Estimated by a model fitted to DFT

## LaPt2 (110)/LiBr (100) interface
surrogate r²SCAN+rVV10 results
remark: this method failed a lab check: work of separation
W_sep: 0.66 J/m^2

## Pt6Si5 (001)/Nb3S4 (10-10) interface
surrogate r²SCAN+rVV10 results
W_sep: 1.86 J/m^2

## ScPd3 (100)/YSe (100) interface
surrogate r²SCAN+rVV10 results
W_sep: 2.53 J/m^2

## PtSi (101)/Au (110) interface
surrogate r²SCAN+rVV10 results
W_sep: 2.65 J/m^2

## Fm-3m Cu(110) on P4/nmm TmOI(001)
surrogate r²SCAN+rVV10 results
remark: this method failed a lab check: work of separation
W_sep: 0.62 J/m^2

## AgGaS2 (101)/ZnCN2 (110) interface
surrogate r²SCAN+rVV10 results
W_sep: 1.07 J/m^2

## ZrRh3 (110)/TiSi2 (021) (Cmcm) interface
surrogate r²SCAN+rVV10 results
W_sep: 5.19 J/m^2

## TmAu (111)/MgTiO3 (0001) interface
surrogate r²SCAN+rVV10 results
remark: this method failed a lab check: work of separation
W_sep: 2.23 J/m^2

## MoO3 (100)/Bi2Te2Se (0001) interface
surrogate r²SCAN+rVV10 results
W_sep: 0.25 J/m^2

## ErAs (100)/Pt3Ge (101) interface
surrogate r²SCAN+rVV10 results
W_sep: 2.24 J/m^2

## Pnma TiSi(110) on Fm-3m Ag(100)
surrogate r²SCAN+rVV10 results
W_sep: 2.01 J/m^2

## BaNb4O6 (001)/tetragonal BaTiO3 (100) interface
surrogate r²SCAN+rVV10 results
remark: this method failed a lab check: work of separation
W_sep: 2.95 J/m^2

## Al (111)/TaNi3 (001) interface
surrogate r²SCAN+rVV10 results
W_sep: 4.04 J/m^2

## Pd2Si (10-10)/Y3Ge5 (010) interface
surrogate r²SCAN+rVV10 results
W_sep: 2.44 J/m^2

## Sc (0001) on top of tetragonal zirconia-type HfO2 (101)
surrogate r²SCAN+rVV10 results
remark: this method failed a lab check: a work of adhesion's change between two substrates
W_sep: 2.15 J/m^2

## TiS3 (001)/SnO2 (101) interface
surrogate r²SCAN+rVV10 results
W_sep: 0.36 J/m^2

## Pnma GeS(100) on P312 SrGeTeO6(11-22)
surrogate r²SCAN+rVV10 results
W_sep: 0.87 J/m^2

## FeCo (110)/Sr2PdO3 (001) interface
surrogate r²SCAN+rVV10 results
remark: this method failed a lab check: work of separation
W_sep: 0.86 J/m^2

## BaNbO3 (110)/Ti2O (10-10) interface
surrogate r²SCAN+rVV10 results
W_sep: 2.8 J/m^2

## ZrB12 (100)/Cu (110) interface
surrogate r²SCAN+rVV10 results
W_sep: 3.3 J/m^2

## HoMg (100)/HoS (100) interface
surrogate r²SCAN+rVV10 results
W_sep: 1.71 J/m^2

## C2/m Ni3Sn4(001) on P4/nmm BaHfN2(001)
surrogate r²SCAN+rVV10 results
remark: this method failed a lab check: work of separation
W_sep: 0.89 J/m^2

## P63/mmc Ti3SiC2(0001) on P63mc GaN(10-10)
surrogate r²SCAN+rVV10 results
remark: this method failed a lab check: work of separation
W_sep: 4.02 J/m^2

## Sn (100)/TaRuSb (110) interface
surrogate r²SCAN+rVV10 results
remark: this method failed a lab check: work of separation
W_sep: 1.97 J/m^2